Calculated results with some random noise added

At the approximate HSE06 level, Al in place of one Ga atom paired with a S atom occupying an O site in monoclinic Ga2O3 shows a charge-conserving binding energy for Al_Ga(0) + S_O(+2) → Al_Ga–S_O(+2) of 0.09 eV.

At the approximate HSE06 level, a complex of substitutional Ge on the Y sublattice and N at an O site in bixbyite Y2O3 shows a charge-conserving binding energy for Ge_Y(-1) + N_O(-1) → Ge_Y–N_O(-2) of 0.04 eV.

According to approximate HSE06, a complex of a C_Al substitution and a La_Al substitution in α-Al2O3 has a binding energy of the pair in charge state 0 of 1.46 eV.

According to approximate HSE06, Sn substituting for Hf paired with Mg occupying one Hf site at nearest-neighbour distance in monoclinic HfO2 (P21/c) (remark: the host may rearrange around Mg_Hf–Sn_Hf(+1); a lower state of Mg_Hf–Sn_Hf(+1) may be missing; the host may rearrange around Mg_Hf(+1)) has a fixed-charge binding energy for Mg_Hf(+1) + Sn_Hf(0) → Mg_Hf–Sn_Hf(+1) of 0.19 eV.